compound  theory  remark  result
Ni (111) on top of BN (0001) (layered boron nitride type)  ML-r2SCAN+rVV10  this method failed a lab check  work of separation W<sub>sep</sub> 0.51 J/m2
interface between PtSn and AlP (110)  ML-r2SCAN with HSE06 band edges  this method failed a lab check  n-type Schottky barrier 0.92 eV